Formula & Space group & Method & Plasma frequency [eV] \\
\hline
La-Ni-Ga compound LaNi3Ga2 & P6/mmm & ML-r2SCAN meta-GGA & 4.63 \\
Y3TaGe4Ir4Rh5 & Pmmm & ML-r2SCAN meta-GGA & 2.93 \\